Estimated by a model fitted to DFT

Within ML-r2SCAN+rVV10, a film of hexagonal Nb3Se4(10-10) on orthorhombic BaMgF4(010) (remark: this method failed a lab check: work of separation) is found to have a work of separation (WoS) of 0.6 J/m^2. a film of monoclinic TiS3(10-1) on orthorhombic Ba2ZnAs2(010) was studied in ML-r2SCAN+rVV10, where its work of separation (WoS) equals 0.7 J/m^2. Within ML-r2SCAN+rVV10, a film of TiSi2(001) [Fddd] on cubic FeNi3(111) is found to have a work of separation (WoS) of 4.5 J/m^2. Within ML-r2SCAN+rVV10, a film of cubic Pt(110) on cubic Ag2MoO4(110) (remark: this method failed a lab check: work of separation) is found to have a work of separation (WoS) of 1.9 J/m^2. P63/mmc Co(10-10) on Pm-3m CoAl(110) was studied in ML-r2SCAN+rVV10, where its work of separation (WoS) equals 4.1 J/m^2. a film of tetragonal Pd4Se(100) on orthorhombic SrSnO3(001) was studied in ML-r2SCAN+rVV10 (remark: this method failed a lab check: work of separation), where its work of separation (WoS) equals 1.5 J/m^2. Within ML-r2SCAN+rVV10, P63/mmc La(0001) on Pm-3m LaZn(110) is found to have a work of separation (WoS) of 1.8 J/m^2. a film of hexagonal V2AlC(0001) on cubic ZnTe(100) was studied in ML-r2SCAN+rVV10 (remark: this method failed a lab check: work of separation), where its work of separation (WoS) equals 2.2 J/m^2.